ML-r2SCAN+rVV10, against HSE06's band edges gives P on S's site in TlLaSiS4 (P21) a defect's deepest level, from the nearer band edge of 1.27 eV.
ML-r2SCAN+rVV10, against HSE06's band edges predicts that an interstitial C atom in Bi2Se2S (No. 12) has a defect's deepest level, from the nearer band edge of 0.393 eV.
ML-r2SCAN, against HSE06's band edges predicts that an interstitial H atom in B3Sb2P (No. 36) has a defect's deepest level, from the nearer band edge of 0.430 eV.
ML-r2SCAN, against HSE06's band edges gives an interstitial H atom in TiOSe (No. 198) a defect's deepest level, from the nearer band edge of 0.246 eV.
ML-r2SCAN+rVV10, against HSE06's band edges gives an interstitial H atom in ordered FrBr0.25Cl0.75 (No. 65) a defect's deepest level, from the nearer band edge of 1.98 eV.
ML-r2SCAN, against HSE06's band edges gives interstitial Mg in Gd2Si2O7 (C2/m) a defect's deepest level, from the nearer band edge of 1.57 eV.
ML-r2SCAN, against HSE06's band edges predicts that interstitial N in Y2TiO5 (Cmcm) has a defect's deepest level, from the nearer band edge of 2.46 eV.
ML-r2SCAN+rVV10, against HSE06's band edges gives an interstitial Li atom in Pb2SeI2 (No. 166) a defect's deepest level, from the nearer band edge of 0.204 eV.
ML-r2SCAN, against HSE06's band edges gives an interstitial H atom in MgWN2 (No. 160) a defect's deepest level, from the nearer band edge of 0.380 eV.
ML-r2SCAN, against HSE06's band edges gives Cd incorporated on the Y sublattice in YSc3O6 (No. 206) a defect's deepest level, from the nearer band edge of 1.08 eV.
ML-r2SCAN+rVV10, against HSE06's band edges predicts that Si incorporated on the Se sublattice in tungsten diselenide (No. 194) has a defect's deepest level, from the nearer band edge of 0.52 eV.
ML-r2SCAN+rVV10, against HSE06's band edges predicts that Sn incorporated on the Cd sublattice in CdBe4Te5 (No. 119) has a defect's deepest level, from the nearer band edge of 0.91 eV.